Surrogate-model predictions for materials that may not exist (not first-principles results):

Q: What does ML-r²SCAN give for a (10$\bar{1}$4) slab of Rh$_{3}$Cu (R$\bar{3}$m, rhombohedral)?
A: The γ$_{surf}$ is 2.21 J/m².

Q: What does ML-r²SCAN give for a (210) slab of Sr$_{3}$Fe (P4/nmm, tetragonal)?
A: The γ$_{surf}$ is 0.42 J/m².

Q: What does ML-PBEsol give for a (11$\bar{2}$) slab of Ti$_{4}$Ni$_{2}$Pt$_{3}$ (C2/m, monoclinic)?
A: The γ$_{surf}$ is 2.02 J/m².

Task: estimate the ML-r²SCAN result for the (110) surface of KRa2IO6 (Fm-3m).
Answer: γ$_{surf}$ 0.78 J/m²

Q: What does ML-r²SCAN give for the (001) surface of Ni3Pt (Pnma)?
A: The γ$_{surf}$ is 2.16 J/m².

Q: What does ML-r²SCAN give for a (110) slab of NbCoIrAl (F$\bar{4}$3m, cubic)?
A: The γ$_{surf}$ is 2.48 J/m².

Task: estimate the ML-r²SCAN result for the (211) surface of SnO (Fm-3m).
Answer: γ$_{surf}$ 0.19 J/m²

Q: What does ML-r²SCAN give for a (0001) slab of Zr$_{3}$Ge$_{2}$N$_{2}$ (R$\bar{3}$m, rhombohedral)?
A: The γ$_{surf}$ is 0.83 J/m².

Task: estimate the ML-r²SCAN result for a (001) slab of La$_{3}$Ge$_{5}$ (Fdd2, orthorhombic).
Answer: γ$_{surf}$ 0.76 J/m²

Task: estimate the ML-r²SCAN result for a (001) slab of Cr$_{4}$Rh$_{4}$Pt$_{5}$ (I4/m, tetragonal).
Answer: γ$_{surf}$ 2.17 J/m²

Task: estimate the ML-r²SCAN result for a (010) slab of V$_{3}$IrN (Cmcm, orthorhombic).
Answer: γ$_{surf}$ 2.60 J/m²

Q: What does ML-r²SCAN+rVV10 give for a (110) slab of PF$_{5}$ (Cmc2$_{1}$, orthorhombic)?
A: The γ$_{surf}$ is 0.09 J/m².

Task: estimate the ML-r²SCAN result for a (0001) slab of YHf$_{2}$B$_{6}$ (P6/mmm, hexagonal).
Answer: γ$_{surf}$ 2.97 J/m²

Q: What does ML-r²SCAN give for a (11$\bar{1}$) slab of Ge$_{2}$SeS (P2$_{1}$/c, monoclinic)?
A: The γ$_{surf}$ is 0.20 J/m².

Task: estimate the ML-r²SCAN+rVV10 result for the (011) surface of BaIn2Te2O2 (Cccm).
Answer: γ$_{surf}$ 0.45 J/m²

Task: estimate the ML-r²SCAN result for a (110) slab of Ac$_{12}$La$_{6}$MoW$_{2}$O$_{36}$ (P2$_{1}$/c, monoclinic).
Answer: γ$_{surf}$ 0.89 J/m²